Machine-learning estimates, not calculations

Within estimated r²SCAN+rVV10, Li(110) on Mo2C(101) (ζ-Fe2N structure) (remark: this method has passed no lab check, and failed one on pairs that react) is found to have a work of separation of 2.46 J/m². Within estimated r²SCAN+rVV10, P63/mmc WB2(10-12) on Cmcm SrSn(010) is found to have a work of separation of 1.59 J/m². Within estimated r²SCAN+rVV10, KSmS2 (10-11) grown on NaLuS2 (10-14) is found to have a work of separation of 0.46 J/m². Within estimated r²SCAN+rVV10, hexagonal Co (10-11) grown on cubic GaN (110) (remark: this method failed a lab check: work of separation) is found to have a work of separation of 2.79 J/m². P63/mmc Zr3Al3C5(0001) on F-43m BAs(111)B was studied in estimated r²SCAN+rVV10 (remark: this method failed a lab check: work of separation), where its work of separation equals 2.83 J/m². Cr2AlC (0001) grown on CaI2 (0001) was studied in estimated r²SCAN+rVV10 (remark: this method failed a lab check: work of separation), where its work of separation equals 0.23 J/m². Within estimated r²SCAN+rVV10, SrRuO3 (100) grown on CoSi2 (110) is found to have a work of separation of 3.04 J/m². Ti (10-10) grown on LiNbO3 (11-20) was studied in estimated r²SCAN+rVV10 (remark: this method failed a lab check: work of separation), where its work of separation equals 3.81 J/m². Within estimated r²SCAN+rVV10, NbSi2 (10-11) grown on HfTe5 (010) is found to have a work of separation of 1.02 J/m². Within estimated r²SCAN+rVV10, PtGe2 (110) grown on NaI (100) (remark: this method failed a lab check: work of separation) is found to have a work of separation of 0.23 J/m². Within estimated r²SCAN+rVV10, K (110) on top of MoB (112) (remark: this method has passed no lab check, and failed one on pairs that react) is found to have a work of separation of 1.24 J/m². Within estimated r²SCAN+rVV10, LaH2 (111) grown on CsAgO (100) (remark: this method failed a lab check: work of separation) is found to have a work of separation of 0.71 J/m². IrGe (101) grown on Mo (100) was studied in estimated r²SCAN+rVV10, where its work of separation equals 4.63 J/m². Ni3C (11-23) grown on HfSiS (001) was studied in estimated r²SCAN+rVV10, where its work of separation equals 1.72 J/m². TaRu (101) grown on V (100) was studied in estimated r²SCAN+rVV10, where its work of separation equals 4.53 J/m². Within estimated r²SCAN+rVV10, I4/mcm CuAl2(110) on Fm-3m YH2(111) is found to have a work of separation of 1.63 J/m².